Machine-learning estimates, not calculations

Compound, Functional, Remark, Ideal work of separation [J m-2]
CuAl(11-2)/Ti2C(110) interface, surrogate r2SCAN+rVV10, -, 4.04
PtGe2(010)/SmRh(110) interface, surrogate r2SCAN+rVV10, -, 2.52
PtGe(101)/Ta2C(01-11) interface, surrogate r2SCAN+rVV10, -, 3.09
film of Zn(0001) on delafossite-structured PtCoO2(01−12), surrogate r2SCAN+rVV10, "this method has passed no lab check, and failed one on pairs that react", 1.49
SrCl2(111)/rhombohedral GeTe(11-20) interface, surrogate r2SCAN+rVV10, -, 0.27
film of Ni(111) on C40-structured VSi2(0001), surrogate r2SCAN+rVV10, "this method has passed no lab check, and failed one on pairs that react", 4.71
Cs2HgO2(001)/FeAs2(101) interface, surrogate r2SCAN+rVV10, -, 0.39
I4/mcm Mo5Si3(110) on P41212 SiO2(001), surrogate r2SCAN+rVV10, this method failed a lab check: work of separation, 2.23